Machine-learning estimates for real and hypothetical materials (not simulated directly)

Formula & Space group & Case & Method & Remark & Result \\
\hline
Ba2Cr10CoSe2O21 & Cmce & at 300 K & ML-r²SCAN+U & - & isotopically pure lattice thermal conductivity 6.7 W/(m K) \\
InSeF & Pbam & - & ML-r²SCAN+rVV10, quasi-harmonic to first order & - & mean linear thermal expansion at 300 K by r2SCAN 17.0 10⁻⁶/K \\
HfInGa$_2$ & No. 115 & - & ML-DFT-r2SCAN & - & bulk modulus 99 GPa \\
CdS$_{0.25}$Se$_{0.0625}$Te$_{0.6875}$/Hg$_{0.375}$Cd$_{0.625}$Se$_{0.5625}$Te$_{0.4375}$ heterojunction on CdTe(001) & - & - & ML-HSE06 with spin–orbit coupling & this method failed a lab check & electron barrier from the first layer into the second -0.54 eV \\
SrPoO$_3$ & No. 62 & - & ML-DFT-r2SCAN & without LO-TO splitting & highest zone-center phonon frequency 619 cm⁻¹ \\
NdBi$_3$O$_6$ & No. 146 & pair of Nd_O and O_Nd antisite defects, charge: 0 & ML-DFT-r2SCAN & - & energy to exchange two nearby atoms 6.66 eV \\
LuAu2CrS4 & C2/c & Au vacancy & ML-DFT-HSE06 & further charges may be stable & transition level above valence band (0/-1) 0.11 eV \\
CsSrYBr$_6$ & No. 163 & - & ML-r²SCAN+rVV10 & - & hole mass 7.0 m_e \\
non-crystalline Nb$_{0.17}$As$_{0.21}$Sb$_{0.36}$Se$_{0.26}$ & - & - & ML-r²SCAN+rVV10 & a learned potential made the glass & Young's modulus 38.1 GPa \\
Ni (111) on NbC (110) (rock salt structure) & - & - & ML-r²SCAN+rVV10 & this method failed a lab check & work of separation 4.41 J/m² \\
In$_2$Ti$_2$O$_7$ & No. 12 & Al$_\text{Ti}$ & ML-r²SCAN with HSE06 band edges & further charges may be stable & transition level above valence band (0/-1) 1.28 eV \\
La2AgGaSi2 & Imm2 & - & ML-DFT-r2SCAN & - & shear modulus 53 GPa \\